Predictions of a model fitted to DFT for possibly hypothetical materials

| Formula | Symmetry | Method | CBM effective mass [m_e] |
|---|---|---|---|
| trigonal Hg₃TiTe₂F₆ | P3̄m1, no. 164 | ML-r²SCAN+U+rVV10 | 0.70 |
| tetragonal Li₁₂Pd₂W₂O₁₉ | P4/n, no. 85 | ML-DFT-r2SCAN | 7.7 |
| monoclinic ordered Sr₀.₅Ca₀.₅AgP | P2/m, no. 10 | ML-DFT-r2SCAN | 0.37 |
| cubic Rb₂Sn₂S₃ | I2₁3, no. 199 | ML-r²SCAN+rVV10 | 0.72 |